# Predictions of a model fitted to DFT for known or invented materials (not first-principles results)

We ran ML-r2SCAN+rVV10 on Cs3Cd2H7 (P-1) and found that its hole mass is 1.8 m_e.

We ran ML-r2SCAN+rVV10 on Al₅Sb₃Se₃ (Pmm2) and found that its hole mass is 0.5 m_e.

We ran ML-r2SCAN+rVV10 on Sr4YBi2AlO12 (P21/c) and found that its hole mass is 3 m_e.

When BC₂FSc₂ (Pnma) is calculated with ML-r²SCAN, the hole mass is 0.6 m_e.

When H₆IrLiRb₂ (P3̄m1) is calculated with ML-r²SCAN, the hole mass is 35 m_e.

We ran ML-r²SCAN on CaGa₂GeO₆ (P2/c) and found that its hole mass is 5 m_e.

When CsSr4Bi2As (P4/nmm) is calculated with ML-r2SCAN+rVV10, the hole mass is 1.0 m_e.

When Tm2Hf2O7 (Fd-3m) is calculated with ML-r²SCAN, the hole mass is 1.3 m_e.